Estimated by a model fitted to DFT

surrogate HSE06 gives the Y-vacancy pair (Y_Hf–V_Hf) in monoclinic hafnia a binding energy Eb for n-type limit, EF = Ec (energy released on pairing) of -0.62 eV.
ML-HSE06 gives Be on C's site next to Ge on Si's site in 4H-SiC (P63mc) (remark: shallow levels aren't counted) a (+1/0) CTL below the CBM of 2.72 eV.
ML-HSE06 predicts that the C-In pair (C_O–In_Al) in corundum (aluminum oxide) has a binding energy Eb for (C_O-In_Al)^{0} formed from C_O^{0} + In_Al^{0} (energy released on pairing) of 0.4 eV.
ML-predicted HSE06 gives the N-Sc pair (N_O–Sc_In) in bixbyite indium(III) oxide a binding energy Eb for neutral defects (energy released on pairing) of -0.06 eV.
estimated HSE06 gives the Be-Zr pair (Be_Ga–Zr_Ga) in zinc-blende gallium arsenide (F-43m, cubic) a binding energy Eb for n-type limit, EF = Ec (energy released on pairing) of 0.31 eV.
ML-HSE06 predicts that the Al-Be pair (Al_Hf–Be_Zr) in ordered Hf0.5Zr0.5O2 (Pc, monoclinic) (ordered alloy phase) has a binding energy Eb for (Al_Hf-Be_Zr)^{-1} formed from Al_Hf^{-1} + Be_Zr^{0} (energy released on pairing) of 1.02 eV.
surrogate HSE06 predicts that Hf on Al's site next to Sb on Al's site in wurtzite AlN (P63mc) has a binding energy Eb for (Hf_Al-Sb_Al)^{-1} formed from Hf_Al^{0} + Sb_Al^{-1} (energy released on pairing) of 1.58 eV.
ML-HSE06 gives P on Si's site next to interstitial N in α-quartz SiO2 (P3221) (remark: shallow levels aren't counted) a (+2/+1) CTL above the VBM of 0.98 eV.